Machine-learning estimates, not calculations

estimated r²SCAN+rVV10 run on F-43m AlAs(100) on I-4 ZnAl2Se4(100) finished: work of separation = 1.16 J/m²
estimated r²SCAN+rVV10 run on V3Ge(100)/Na3OCl(100) interface (remark: this method failed a lab check: work of separation) finished: work of separation = 1.87 J/m²
estimated r²SCAN+rVV10 run on C2/m MnPS3(001) on Pmc21 AlGaN2(110) [wurtzite (10-10)] finished: work of separation = 0.58 J/m²
estimated r²SCAN+rVV10 run on TaIr3(100)/K3OI(100) interface (remark: this method failed a lab check: work of separation) finished: work of separation = 2.63 J/m²
estimated r²SCAN+rVV10 run on NbB2(0001)/TmTl(111) interface finished: work of separation = 3.26 J/m²
estimated r²SCAN+rVV10 run on TaAs2(20-1)/Ag2BaSnS4(001) interface (remark: this method failed a lab check: work of separation) finished: work of separation = 0.82 J/m²
estimated r²SCAN+rVV10 run on HoRh(100)/K2SnCl6(110) interface (remark: this method failed a lab check: work of separation) finished: work of separation = 1.97 J/m²
estimated r²SCAN+rVV10 run on Ti(10-10)/AuI(001) interface (remark: this method failed a lab check: work of separation) finished: work of separation = 1.66 J/m²
estimated r²SCAN+rVV10 run on CoSi(100)/IrO2(100) interface finished: work of separation = 2.92 J/m²
estimated r²SCAN+rVV10 run on Ir3Si(001)/ZrSi2(001) interface finished: work of separation = 4.85 J/m²
estimated r²SCAN+rVV10 run on CoAl(100)/FeCo(110) interface finished: work of separation = 4.64 J/m²
estimated r²SCAN+rVV10 run on Al3Sc(111) on Ta2Si(112) (CuAl2 structure) (remark: this method has passed no lab check, and failed one on pairs that react) finished: work of separation = 3.21 J/m²